Estimated by a model fitted to DFT

FeB-type ZrGe(001) on tetragonal Ti5Te4(100)
functional: ML-estimated r2SCAN+rVV10
work of separation: 1.1 J/m²

tetragonal Mo5Ge3(110) on fcc Al(110)
functional: ML-estimated r2SCAN+rVV10
work of separation: 3 J/m²

fcc Pt(110) on tetragonal BiOCl(001)
functional: ML-estimated r2SCAN+rVV10
remark: this method failed a lab check: work of separation
work of separation: 0.7 J/m²

Pm-3n V3Sn(111) on R-3m NaErS2(0001)
functional: ML-estimated r2SCAN+rVV10
remark: this method failed a lab check: work of separation
work of separation: 1.2 J/m²

tetragonal Co2B(110) on fcc Cu(111)
functional: ML-estimated r2SCAN+rVV10
work of separation: 3.9 J/m²

body-centered tetragonal In(110) on hexagonal InGaO3(0001)
functional: ML-estimated r2SCAN+rVV10
remark: this method failed a lab check: work of separation
work of separation: 1.1 J/m²

oP10-CrB4(101) on tetragonal MoO2(100)
functional: ML-estimated r2SCAN+rVV10
work of separation: 1.8 J/m²

hexagonal NbSi2(10-11) on tetragonal FePt(101)
functional: ML-estimated r2SCAN+rVV10
work of separation: 3.6 J/m²

tetragonal Zr3Te(110) on cubic Fe3O4(110)
functional: ML-estimated r2SCAN+rVV10
work of separation: 4.1 J/m²

orthorhombic SrBi2Ta2O9(100) on tetragonal WO3(001)
functional: ML-estimated r2SCAN+rVV10
work of separation: 1.1 J/m²

rock-salt ThP(100) on cubic YP(100)
functional: ML-estimated r2SCAN+rVV10
work of separation: 2.1 J/m²

body-centered tetragonal In(110) on rhombohedral PtTe(0001)
functional: ML-estimated r2SCAN+rVV10
work of separation: 0.7 J/m²

Pm-3m LaZn(110) on P63/mmc Sm(0001)
functional: ML-estimated r2SCAN+rVV10
work of separation: 1.9 J/m²

I-4 BAsO4(100) on I4/mmm Rb2CaH4(001)
functional: ML-estimated r2SCAN+rVV10
work of separation: 0.3 J/m²

Si-terminated Mo5Si3(110)–CoAl(110) interface
functional: ML-estimated r2SCAN+rVV10
remark: this method has passed no lab check, and failed one on pairs that react
work of separation: 3.6 J/m²

rutile RuO2(101) on MoSi2-type TaNi2(110)
functional: ML-estimated r2SCAN+rVV10
work of separation: 3.7 J/m²

tetragonal Nb5Ge3(110) on tetragonal Nb5Se4(110)
functional: ML-estimated r2SCAN+rVV10
work of separation: 2.2 J/m²

Pm-3n Nb3Te(111) on P63/mmc Nb2GaC(0001)
functional: ML-estimated r2SCAN+rVV10
work of separation: 3.9 J/m²

cubic LaNi2(100) on α-B6O(01-12)
functional: ML-estimated r2SCAN+rVV10
remark: this method failed a lab check: work of separation
work of separation: 3.8 J/m²

hexagonal ZnO(10-10) on rock-salt NaI(100)
functional: ML-estimated r2SCAN+rVV10
work of separation: 0.5 J/m²

fcc Ag(110) on tetragonal Ti3Ge(110)
functional: ML-estimated r2SCAN+rVV10
work of separation: 2.3 J/m²

Ima2 Ba2In2O5(100) on Cmc21 BaZnF4(010)
functional: ML-estimated r2SCAN+rVV10
work of separation: 0.8 J/m²

Fddd Sc2S3(001) on F-43m YNiBi(110)
functional: ML-estimated r2SCAN+rVV10
work of separation: 1 J/m²

orthorhombic Ti3B4(001) on rutile RuO2(100)
functional: ML-estimated r2SCAN+rVV10
work of separation: 5.1 J/m²

anti-Ruddlesden–Popper Ca4Bi2O(001) on pyrochlore Ca2Ta2O7(100)
functional: ML-estimated r2SCAN+rVV10
work of separation: 1 J/m²

Cmc21 Gd3GaO6(110) on Fm-3m LiCl(100)
functional: ML-estimated r2SCAN+rVV10
work of separation: 0.7 J/m²

baddeleyite-type ZrO2(001)–Tl(0001) interface
functional: ML-estimated r2SCAN+rVV10
remark: this method failed a lab check: a work of adhesion's change between two substrates
work of separation: 0.5 J/m²

orthorhombic Zr2Se(010) on hexagonal K3Sb(10-10)
functional: ML-estimated r2SCAN+rVV10
remark: this method failed a lab check: work of separation
work of separation: 0.7 J/m²

tetragonal Zn3P2(001) on cubic Cu3TaSe4(100)
functional: ML-estimated r2SCAN+rVV10
work of separation: 0.8 J/m²

rhombohedral As(0001) on tetragonal BiOF(001)
functional: ML-estimated r2SCAN+rVV10
remark: this method failed a lab check: work of separation
work of separation: 0.3 J/m²

bcc V(110) on tetragonal Cr5B3(001)
functional: ML-estimated r2SCAN+rVV10
work of separation: 5.9 J/m²

fcc Co(100) on hexagonal CuScO2(11-20)
functional: ML-estimated r2SCAN+rVV10
remark: this method failed a lab check: work of separation
work of separation: 1.4 J/m²